Properties predicted by machine learning for known or invented materials (not first-principles results).

Ba3(BO3)Sb [P21] by ML-r²SCAN shifted to the HSE06 gap → refractive index n in the crystallographic c direction at λ = 589 nm 2.51
B1 K1 Na2 O3 [Pmmn, orthorhombic] by ML-r²SCAN shifted to the HSE06 gap → refractive index n in the crystallographic c direction at λ = 589 nm 1.55
Br8 Ca1 Rb6 [R-3, rhombohedral] by ML-r²SCAN+rVV10 shifted to the HSE06 gap → refractive index n in the crystallographic c direction at λ = 589 nm 1.67
F6 Li2 Zr1 [P21/c, monoclinic] by ML-r²SCAN shifted to the HSE06 gap → refractive index n in the crystallographic c direction at λ = 589 nm 1.51
Ca1 Mg3 Te4 [R-3m, rhombohedral] by ML-r²SCAN+rVV10 shifted to the HSE06 gap → refractive index n in the crystallographic c direction at λ = 589 nm 2.95
Ba4 F18 Sb2 Si1 Sn2 [P-1, triclinic] by ML-r²SCAN+rVV10 shifted to the HSE06 gap → refractive index n in the crystallographic c direction at λ = 589 nm 1.76
C1 N4 Th2 [P-3m1, trigonal] by ML-r²SCAN shifted to the HSE06 gap → refractive index n in the crystallographic c direction at λ = 589 nm 2.54
CsLaPo2Te4Mo2 [R3m] by ML-r²SCAN+rVV10 shifted to the HSE06 gap → refractive index n in the crystallographic c direction at λ = 589 nm 3.69
Cd2 O5 Te1 [C2/c, monoclinic] by ML-r²SCAN shifted to the HSE06 gap → refractive index n in the crystallographic c direction at λ = 589 nm 2.05
MgCd(PO4)F [C2/c] by ML-r²SCAN shifted to the HSE06 gap → refractive index n in the crystallographic c direction at λ = 589 nm 1.67
Ba2 Na2 S7 [Imma, orthorhombic] by ML-r²SCAN shifted to the HSE06 gap → refractive index n in the crystallographic c direction at λ = 589 nm 2.17
ordered AgSe0.5S1.5 [Cc, monoclinic] by ML-r²SCAN shifted to the HSE06 gap → refractive index n in the crystallographic c direction at λ = 589 nm 2.90
As1 Ba3 Sb1 [P-1, triclinic] by ML-r²SCAN+rVV10 shifted to the HSE06 gap → refractive index n in the crystallographic c direction at λ = 589 nm 3.60
Fr1 Hg3 In3 S2 Se6 [P-3m1, trigonal] by ML-r²SCAN+rVV10 shifted to the HSE06 gap → refractive index n in the crystallographic c direction at λ = 589 nm 2.82
Al4 S7 Sr1 [Pmn21, orthorhombic] by ML-r²SCAN+rVV10 shifted to the HSE06 gap → refractive index n in the crystallographic c direction at λ = 589 nm 2.19
Ca4V2O9 [P-1] by ML-r²SCAN shifted to the HSE06 gap → refractive index n in the crystallographic c direction at λ = 589 nm 2.04
Cd1 O6 Pu1 Sc1 [P-31c, trigonal] by ML-r²SCAN shifted to the HSE06 gap → refractive index n in the crystallographic c direction at λ = 589 nm 2.25
Mo2 O6 Sr1 [R-3m, rhombohedral] by ML-r²SCAN shifted to the HSE06 gap → refractive index n in the crystallographic c direction at λ = 589 nm 2.04
SnCuF6 [P312] by ML-r²SCAN shifted to the HSE06 gap → refractive index n in the crystallographic c direction at λ = 589 nm 1.50
Al2 F9 Tl1 [P321, trigonal] by ML-r²SCAN shifted to the HSE06 gap → refractive index n in the crystallographic c direction at λ = 589 nm 1.48
O1 Rb8 Sb2 [Immm, orthorhombic] by ML-r²SCAN+rVV10 shifted to the HSE06 gap → refractive index n in the crystallographic c direction at λ = 589 nm 3.03
Cs1 F5 Ge1 S1 Zn1 [Imma, orthorhombic] by ML-r²SCAN shifted to the HSE06 gap → refractive index n in the crystallographic c direction at λ = 589 nm 1.66
Br4 Cd1 Tl2 [Pbam, orthorhombic] by ML-r²SCAN+rVV10 shifted to the HSE06 gap → refractive index n in the crystallographic c direction at λ = 589 nm 2.24
YH2Br [R-3m] by ML-r²SCAN+rVV10 shifted to the HSE06 gap → refractive index n in the crystallographic c direction at λ = 589 nm 2.30
Sr3ScZnRuO8 [Amm2] by ML-r²SCAN shifted to the HSE06 gap → refractive index n in the crystallographic c direction at λ = 589 nm 2.36
Cl2 H6 Mn1 N2 [C2/m, monoclinic] by ML-r²SCAN+U+rVV10 shifted to the HSE06 gap → refractive index n in the crystallographic c direction at λ = 589 nm 1.68
Br6 K1 Sn1 Y1 [P-31c, trigonal] by ML-r²SCAN+rVV10 shifted to the HSE06 gap → refractive index n in the crystallographic c direction at λ = 589 nm 1.92
C6H4Cu2N4S2 [P21/c, monoclinic] by ML-r²SCAN+rVV10 shifted to the HSE06 gap → refractive index n in the crystallographic c direction at λ = 589 nm 2.24
Au7 Ir7 N1 Rb1 S16 [P2/c, monoclinic] by ML-r²SCAN shifted to the HSE06 gap → refractive index n in the crystallographic c direction at λ = 589 nm 3.78
Tl2HfCl6 [P-31m] by ML-r²SCAN+rVV10 shifted to the HSE06 gap → refractive index n in the crystallographic c direction at λ = 589 nm 1.97
LaSc3Se6 [P21/m] by ML-r²SCAN shifted to the HSE06 gap → refractive index n in the crystallographic c direction at λ = 589 nm 3.31
Cs1 Rb1 Sb2 Sr2 [P4mm, tetragonal] by ML-r²SCAN+rVV10 shifted to the HSE06 gap → refractive index n in the crystallographic c direction at λ = 589 nm 2.94